# Surrogate-model predictions for materials that may not exist

formula, symmetry, method, Pugh's ratio B/G
Sc2AlPGe, No. 123, ML-DFT-r2SCAN, 1.80